Machine-learning estimates, not calculations

Crystal	Method	Work of separation (WoS) [J/m^2]
SrO(100) [Fm-3m] on CdCN2(11-20) [R-3m]	ML-predicted r2SCAN+rVV10	0.6